Machine-learning estimates, not calculations

crystal, theory, remark, separation work [J m⁻²]
TiRu(111)/Hf(0001) interface, ML-estimated r²SCAN+rVV10, -, 4.85
SrHg(110)/Sr₂ZnN₂(001) interface, ML-estimated r²SCAN+rVV10, this method failed a lab check: work of separation, 0.85
TaAs₂(10-1)/Ir₂P(111) interface, ML-estimated r²SCAN+rVV10, -, 2.27
Tc(0001)/TaSi₂(0001) interface, ML-estimated r²SCAN+rVV10, -, 5.54
Fm-3m Cu(111) on Fm-3m Ni(110), ML-estimated r²SCAN+rVV10, -, 3.57
LuRh₂(110)/CdTe(110) interface, ML-estimated r²SCAN+rVV10, this method failed a lab check: work of separation, 1.83
Mo₃B₂(201)/DyH₂(110) interface, ML-estimated r²SCAN+rVV10, -, 2.42
AlB₂(10-11)/CaMgC₂O₆(21-34) interface, ML-estimated r²SCAN+rVV10, this method failed a lab check: work of separation, 0.67
MoSi₂(101)/Y₄C₅(100) interface, ML-estimated r²SCAN+rVV10, -, 2.06
VIr₃(111)/PtCoO₂(0001) interface, ML-estimated r²SCAN+rVV10, -, 6.39
Fe₄N(100)/HoTe(100) interface, ML-estimated r²SCAN+rVV10, -, 2.18
Na₂PtO₂(001)/hexagonal MoTe₂(0001) interface, ML-estimated r²SCAN+rVV10, -, 0.43
Pnnm Ti2Se(100) on R3m NiS(02-21), ML-estimated r²SCAN+rVV10, -, 3.2
Pd(111)/InTe(100) interface, ML-estimated r²SCAN+rVV10, -, 2.14
VB(001)/CsH(100) interface, ML-estimated r²SCAN+rVV10, this method failed a lab check: work of separation, 0.77
Pm-3m MgAu(111) on P-3m1 Ta2C(10-10), ML-estimated r²SCAN+rVV10, -, 3.39
P-3m1 CaI2(0001) on R-3m GaGeTe(0001), ML-estimated r²SCAN+rVV10, -, 0.15
YGe₃(001)/V(100) interface, ML-estimated r²SCAN+rVV10, -, 3.1
Zr₅Si₃(10-10)/HoS(100) interface, ML-estimated r²SCAN+rVV10, -, 2.09
TbTe(100)/MnAs(10-10) interface, ML-estimated r²SCAN+rVV10, -, 1.3
NbIr₃(100)/HoTl(111) interface, ML-estimated r²SCAN+rVV10, -, 4.05
Ti₂O(0001)/Pd₃Te₂(110) interface, ML-estimated r²SCAN+rVV10, -, 4.16
CuMnAs(100)/MoO₃(100) interface, ML-estimated r²SCAN+rVV10, this method failed a lab check: work of separation, 1.38
Si(110)/TeO₃(01-12) interface, ML-estimated r²SCAN+rVV10, -, 4.64
I41/amd Sn(100) on Fm-3m CeO2(111), ML-estimated r²SCAN+rVV10, this method failed a lab check: work of separation, 0.95
Pnma MgB4(100) on F-43m InP(111)A, ML-estimated r²SCAN+rVV10, -, 0.95
P63/mmc MoSe2(0001) on P63/mmc SrAgP(0001), ML-estimated r²SCAN+rVV10, -, 0.71
Cmcm ZrGe2(010) on Fm-3m HgF2(100), ML-estimated r²SCAN+rVV10, this method failed a lab check: work of separation, 3.91
TiSe₂(0001)/Mg(0001) interface, ML-estimated r²SCAN+rVV10, -, 1.01
P42/mnm MgTa2O6(101) on Fm-3m Na2Te(110), ML-estimated r²SCAN+rVV10, -, 0.54
I4/mmm TiH2(101) on Cmce P(010), ML-estimated r²SCAN+rVV10, this method failed a lab check: work of separation, 0.74
Zr₅Te₆(10-11)/SrBi₂O₄(100) interface, ML-estimated r²SCAN+rVV10, this method failed a lab check: work of separation, 0.42